{"formula": "amorphous Si69C12H19 at 2.149 g/cm³", "xc": "ML-r²SCAN+rVV10", "remark": "a learned potential made the glass", "elastic modulus (E) [GPa]": 100}
{"formula": "tetragonal CoPt(100) covered by cubic CuAu₃(100)", "xc": "ML-r²SCAN+rVV10", "remark": "this method failed a lab check", "ideal work of separation [J/m^2]": 3.63}
{"formula": "Cs₃Y₂(BO₃)₃", "sg": "#26", "xc": "ML-hybrid DFT (HSE06)", "high-frequency dielectric constant ε∞": 2.85}
{"formula": "V₂Ir₅Pt", "sg": "#44", "xc": "ML-DFT (r2SCAN)", "bare plasma frequency ωpl [eV]": 4.24}
{"formula": "PtHfZn6", "sg": "C2/m", "xc": "ML-DFT (r2SCAN)", "bare plasma frequency ωpl [eV]": 4.61}
{"formula": "silver zinc phosphate (AgZnPO₄)", "sg": "#1", "case": "(110) slab", "xc": "ML-DFT (r2SCAN)", "γ_surf [J/m^2]": 0.57}
{"formula": "Fd-3m La2Zr2O7(110) on Im-3m W(110)", "xc": "ML-r²SCAN+rVV10", "remark": "this method failed a lab check", "ideal work of separation [J/m^2]": 1.38}
{"formula": "B₈Ga₃AlAs₁₂", "sg": "#1", "xc": "ML-hybrid DFT (HSE06)", "predicted bandgap [eV]": 1.62}
{"formula": "tetragonal K₂HgO₂(110) covered by orthorhombic Fe₃C(110)", "xc": "ML-r²SCAN+rVV10", "remark": "this method failed a lab check", "ideal work of separation [J/m^2]": 1.60}
{"formula": "film of a-Al₀.₇Zn₀.₃O₁.₃₅ on 4H-SiC", "xc": "ML-r²SCAN with hybrid band edges", "remark": "a learned potential made the glass; this method failed a lab check", "electron barrier height [eV]": 0.07}
{"formula": "orthorhombic BaCu₂S₂(100) covered by tetragonal CrO₂(101)", "xc": "ML-r²SCAN+rVV10", "remark": "this method failed a lab check", "ideal work of separation [J/m^2]": 1.52}
{"formula": "Ta₂Ti₄AgSb₃O₂₁", "sg": "#167", "xc": "ML-DFT (r2SCAN)", "αV/3 at 300 K [ppm/K]": 4.7}
{"formula": "(100) Li₂CoO₃ surface", "sg": "#70", "xc": "ML-r²SCAN+U", "ionization potential (IP) [eV]": 5.63}
{"formula": "cubic MgSe(100)/trigonal La₂O₃(0001) heterojunction", "xc": "ML-r²SCAN+rVV10 with HSE06 band edges", "ΔEv (MgSe relative to La₂O₃) [eV]": 1.59}
{"formula": "amorphous Co90B6Cr4", "xc": "ML-DFT (r2SCAN)", "remark": "a learned potential made the glass; the modulus is about 15% above a fully relaxed glass's", "elastic modulus (E) [GPa]": 158}
{"formula": "CaMn₅Se₂O₁₄", "sg": "#148", "xc": "ML-r²SCAN+U", "E_f [eV per atom]": -1.75}
{"formula": "cubic AgI(100) covered by hexagonal WS₂(0001)", "xc": "ML-r²SCAN+rVV10", "remark": "this method failed a lab check", "ideal work of separation [J/m^2]": 0.21}
{"formula": "cesium uranyl nitrate (CsUO₂(NO₃)₃)", "sg": "#167", "case": "single Cs ↔ U site swap, charge: 0", "xc": "ML-DFT (r2SCAN)", "energy cost of swapping two nearby atoms [eV]": 7.11}
{"formula": "a-ZrO₂/crystalline Zr₃YRu₄ interface", "xc": "ML-DFT (r2SCAN)", "remark": "a learned potential made the glass; this method failed a lab check", "eWF [eV]": 3.72}
{"formula": "In₀.₉₃₇₅Al₀.₀₆₂₅As₀.₉₃₇₅Sb₀.₀₆₂₅–Hg₀.₀₆₂₅Mg₀.₉₃₇₅S₀.₆₈₇₅Te₀.₃₁₂₅ heterointerface, pseudomorphic on InP(110)", "xc": "ML-HSE06+SOC", "remark": "this method failed a lab check", "ΔEc (Hg₀.₀₆₂₅Mg₀.₉₃₇₅S₀.₆₈₇₅Te₀.₃₁₂₅ relative to In₀.₉₃₇₅Al₀.₀₆₂₅As₀.₉₃₇₅Sb₀.₀₆₂₅) [eV]": 0.90}
{"formula": "amorphous SiO₂/HfO₂ interface modified by an oxide layer of 75 at.% Cs and 25 at.% Sn on a cation basis", "xc": "ML-DFT (r2SCAN)", "remark": "a learned potential made the glass; this method failed a lab check; the HfO2 is largely crystalline", "shift in threshold voltage [V]": -1.749}
{"formula": "Zn2TeSe", "sg": "P-4m2", "case": "F on Se's site, in the growth that favours it most", "xc": "ML-r²SCAN+rVV10 with HSE06 band edges", "remark": "further charges may be stable", "formation energy ΔEf with the Fermi level at the center of the bandgap [eV]": 1.42}
{"formula": "Fr2KTiF6", "sg": "Fm-3m", "xc": "ML-r²SCAN+U", "electron effective mass [mₑ]": 21.9}
{"formula": "(10-10) Zr₂Ta₃Ru surface", "sg": "#194", "xc": "ML-DFT (r2SCAN)", "work function Φ [eV]": 3.79}